Surrogate-model predictions

1. NbIr(100) [P4/mmm] on top of NiSi2(111) [Fm-3m]: ML-predicted r2SCAN+rVV10 work of separation per unit area 3.98 J/m²
2. Ba(110)/polar orthorhombic hafnia-structured HfO2(110) interface: ML-predicted r2SCAN+rVV10 (remark: this method failed a lab check: a work of adhesion's change between two substrates) interface separation energy 1.15 J/m²
3. Y2BiO2(001) [I4/mmm] on top of Cr3C(011) [Pnma]: ML-predicted r2SCAN+rVV10 work of separation per unit area 2.77 J/m²
4. PbTiO3(210) [P4mm] on top of AlInAs2(100) [P-4m2] [zincblende (110)]: ML-predicted r2SCAN+rVV10 work of separation per unit area 0.97 J/m²
5. Ga(010)/CaO(110) interface: ML-predicted r2SCAN+rVV10 (remark: this method failed a lab check: a work of adhesion's change between two substrates) interface separation energy 1.52 J/m²
6. Ti(10-11) [P63/mmc] on top of CaCN2(01-12) [R-3m]: ML-predicted r2SCAN+rVV10 (remark: this method failed a lab check: work of separation) work of separation per unit area 1.39 J/m²
7. NdGa2(10-11) [P6/mmm] on top of MgAu(111) [Pm-3m]: ML-predicted r2SCAN+rVV10 work of separation per unit area 2.06 J/m²
8. Sr(001)/NaF(001) interface: ML-predicted r2SCAN+rVV10 (remark: this method failed a lab check: a work of adhesion's change between two substrates) interface separation energy 0.26 J/m²
9. KI(110) [Fm-3m] on top of SrZnF4(101) [I41/a]: ML-predicted r2SCAN+rVV10 work of separation per unit area 0.54 J/m²
10. CoSi2(110) [Fm-3m] on top of Yb(100) [Fm-3m]: ML-predicted r2SCAN+rVV10 work of separation per unit area 2.78 J/m²
11. GaAs(110) [F-43m] on top of PbClF(001) [P4/nmm]: ML-predicted r2SCAN+rVV10 work of separation per unit area 0.21 J/m²
12. K(110) [Im-3m] on top of Pt(100) [Fm-3m]: ML-predicted r2SCAN+rVV10 work of separation per unit area 1.79 J/m²